Estimated by a model fitted to DFT

At the ML-predicted DFT-HSE06 level, diffusion of the Ta_{C}-V_{C} complex in SiC (#216) (3C, 2+ charge state) shows a migration barrier of 6.3 eV.